Read every value below as a machine-learned estimate of what the stated method would give, not as a calculation or measurement. Some random noise has been added.

The table lists the ML-r2SCAN relaxed film-substrate work of separation for the interface between Pb(111) and La<sub>2</sub>SiO<sub>5</sub>(100) (X1 oxyorthosilicate type) containing 0.80 ML of B (remark: not checked against measurements) as 0.9 J/m².
Density functional theory with ML-r²SCAN+rVV10 puts the impurity-modified work of separation for Ta-terminated Ta<sub>2</sub>B(001) (CuAl2 type) covered first with an amount of F equivalent to 0.11 ML and then with Nb(110) (remark: this method has passed no lab check, and failed one on pairs that react) at 3.9 J/m².
Entry for W(110)/Ta-terminated TaN(10-12) (tungsten carbide structure) with N at a dose of 9.4e14 cm^-2 between film and substrate (remark: not checked against measurements): ML-r2SCAN relaxed interfacial work of separation = 3.68 J/m².
Checked the ML-r²SCAN+rVV10 work of separation (relaxed separated slabs minus the joined interface, per unit area, with the impurity on its preferred side) for Li<sub>3</sub>PO<sub>4</sub>(010) (lithiophosphate type) coated with Pd(001), with 1.1e15 Mn atoms per square centimetre at the boundary (remark: this method failed a lab check: a work of adhesion's change between two substrates) and got about 1.3 J/m².
In the case of Cu(111) deposited over 11.4 B atoms per square nanometre on Ga<sub>2</sub>O<sub>3</sub>(100) (β-gallia structure) (remark: not checked against measurements), the work of separation from ML-r2SCAN is 0.2 J/m².
Q: What is the ML-r²SCAN+rVV10 relaxed interfacial work of separation for the Ag(111)/Ta-terminated TaB<sub>2</sub>(0001) (aluminium diboride type) boundary decorated with 0.33 ML of N (remark: this method has passed no lab check, and failed one on pairs that react)? A: about 2.72 J/m².
